Surrogate-model predictions

Crystal, Space group, System, Functional, Result
monoclinic gallium(III) oxide, -, Y-F pair (Y_Ga–Fᵢ), ML-estimated HSE06, "pairing energy ((Y_Ga-Fᵢ)⁻ from Y_Ga⁰ + Fᵢ⁻, > 0 is attractive) 0.76 eV"
ferroelectric orthorhombic hafnia, -, Lu-O pair (Lu_Hf–Oᵢ), ML-HSE06, "pairing energy (neutral pair from neutral constituents, > 0 is attractive) 0.74 eV"
low quartz (silica), -, Ca-Na pair (Ca_Si–Na_Si), ML-estimated HSE06, "pairing energy ((Ca_Si-Na_Si)⁵⁻ from Ca_Si²⁻ + Na_Si³⁻, > 0 is attractive) -2.37 eV"
wurtzite zinc oxide, "P6₃mc, No. 186", Sc-vacancy pair (Sc_Zn–V_O), ML-predicted HSE06, "pairing energy ((Sc_Zn-V_O)³⁺ from Sc_Zn⁺ + V_O²⁺, > 0 is attractive) -1.25 eV"
rutile TiO2, P42/mnm, K on Ti's site next to Nb on Ti's site, ML-predicted HSE06, "pairing energy (neutral pair from neutral constituents, > 0 is attractive) 2.67 eV"
β-silicon carbide, -, Cu-Ru pair (Cu_Si–Ru_Si), ML-estimated HSE06, "pairing energy (Fermi level in the middle of the gap, > 0 is attractive) 1.74 eV"
cubic boron nitride, "F-43m, No. 216", C-Nb pair (C_B–Nb_B), surrogate HSE06, "pairing energy (Fermi level in the middle of the gap, > 0 is attractive) -0.28 eV"
diamond-cubic germanium, "Fd-3m, No. 227", vacancy-Na pair (V_Ge–Naᵢ), estimated HSE06, "pairing energy ((V_Ge-Naᵢ)³⁻ from V_Ge⁴⁻ + Naᵢ⁺, > 0 is attractive) 1.51 eV"
cubic copper(I) oxide, "Pn-3m, No. 224", Ta-Li pair (Ta_Cu–Liᵢ), ML-HSE06, "pairing energy ((Ta_Cu-Liᵢ)⁰ from Ta_Cu⁰ + Liᵢ⁰, > 0 is attractive) 0.31 eV"
α-Al2O3, R-3c, Be on Al's site next to Cl on O's site, ML-predicted HSE06, "pairing energy ((Be_Al-Cl_O)⁺ from Be_Al⁰ + Cl_O⁺, > 0 is attractive) 1.2 eV"
2H-aluminum nitride, -, Ca-Mn pair (Ca_Al–Mn_Al), estimated HSE06, "pairing energy ((Ca_Al-Mn_Al)⁺ from Ca_Al⁰ + Mn_Al⁺, > 0 is attractive) 0.98 eV"
monoclinic IGZO, "P2/m, No. 10", "Be-vacancy pair (Be_In–V_In), an ordered alloy", ML-predicted HSE06, "pairing energy ((Be_In-V_In)⁺ from Be_In⁺ + V_In⁰, > 0 is attractive) 1.27 eV"